These calculated values have been blurred a little, so none is exact

At the approximate r2SCAN level, diffusion of In-site Sn via In vacancies in In2O3 (space group Ia-3, cubic) (bixbyite, charge state -2) shows a 3D migration energy barrier E_m of 2.74 eV.
At the approximate HSE06 level, the S–H complex (S(O)–H(i)) in monoclinic HfO2 (remark: a level of S_O–H_i may be missing) shows a charge-state transition level (1+/3+) referenced to the VBM of 1.86 eV.